Estimates, from a fitted model

Cr1.82Pt2.18 features an ML-estimated linear thermal expansion coefficient of 10 10⁻⁶/K.
Rh2Cu (Fd-3m) features an ML-estimated linear thermal expansion coefficient of 8 10⁻⁶/K.